Calculated results with some random noise added

Task: estimate the approximate HSE06 result for a defect pair of a F-for-O substitution and a vacancy on the Hf sublattice in monoclinic hafnium dioxide (remark: the host may rearrange around F_O–v_Hf(-1)).
Answer: trap level Et − Ev (-1/-3) 1.92 eV

Task: estimate the approximate HSE06 result for a defect pair of an Al-for-Y substitution and a Ge-for-Y substitution in cubic yttrium(III) oxide (remark: some electrons of Al_Y–Ge_Y(-3) may be the host's own; some electrons of Al_Y–Ge_Y(-5) may be the host's own; Al_Y–Ge_Y(-5) may not be converged).
Answer: trap level Et − Ev (-3/-5) 5.25 eV

Q: What does approximate HSE06 give for a defect pair of a F-for-O substitution and a vacancy on the Sn sublattice in rutile stannic oxide [P42/mnm] (remark: F_O–v_Sn can rearrange into a lower defect)?
A: The trap level Et − Ev (-2/-3) is 2.23 eV.

Q: What does approximate HSE06 give for a defect pair of a Cl-for-C substitution and a N-for-C substitution in 4H-carborundum [P63mc]?
A: The trap level Et − Ev (0/-1) is 2.99 eV.

Task: estimate the approximate HSE06 result for a defect pair of a N-for-Se substitution and an O-for-Se substitution in 2H-tungsten(IV) selenide (remark: N_Se–O_Se(+1) has its parts in two layers; at or just beyond a band edge in HSE06).
Answer: trap level Et − Ev (+1/0) 0.2 eV

Q: What does approximate HSE06 give for a defect pair of an Al-for-Si substitution and antisite Si on the Hf sublattice in zircon-type hafnium orthosilicate (remark: Al_Si–Si_Hf can rearrange into a lower defect)?
A: The trap level Et − Ev (0/-1) is 0.7 eV.

Task: estimate the approximate HSE06 result for a defect pair of a Cl-for-O substitution and a Li-for-Ga substitution in beta-gallia.
Answer: trap level Et − Ev (0/-1) 1.2 eV

Task: estimate the approximate HSE06 result for a defect pair of a Be-for-Ga substitution and a Zn-for-Ga substitution in gallium(III) nitride.
Answer: trap level Et − Ev (-1/-2) 1.43 eV

Task: estimate the approximate HSE06 result for a defect pair of a Ge-for-Si substitution and a vacancy on the N sublattice in beta-trisilicon tetranitride [P63/m].
Answer: trap level Et − Ev (-2/-3) 5.36 eV

Task: estimate the approximate HSE06 result for a defect pair of a Cl-for-Te substitution and a N-for-Te substitution in zinc telluride (remark: the host may rearrange around Cl_Te–N_Te(-2)).
Answer: trap level Et − Ev (0/-2) 1.99 eV

Q: What does approximate HSE06 give for a defect pair of a vacancy on the O sublattice and H at an interstitial site in sinoite (disilicon dinitride oxide) (remark: the host may rearrange around v_O–H_i(-3); at or just beyond a band edge in HSE06)?
A: The trap level Et − Ev (-2/-3) is 6.43 eV.

Q: What does approximate HSE06 give for a defect pair of a La-for-Zr substitution and an Y-for-Zr substitution in zirconium orthosilicate [I41/amd]?
A: The trap level Et − Ev (-1/-2) is 1.14 eV.

Q: What does approximate HSE06 give for Cl on O's site next to Ga on Al's site in α-Al2O3 [R-3c]?
A: The trap level Et − Ev (+2/+1) is 0.15 eV.

Task: estimate the approximate HSE06 result for Te on As's site next to a vacancy of In in CuAu-I ordered InGaAs2 [P-4m2] (an ordered alloy).
Answer: trap level Et − Ev (0/-1) 0.12 eV

Task: estimate the approximate HSE06 result for a vacancy on the As sublattice in c-boron monoarsenide (remark: v_As(+1) can rearrange into a lower defect; v_As(0) can rearrange into a lower defect).
Answer: trap level Et − Ev (+1/0) 1.19 eV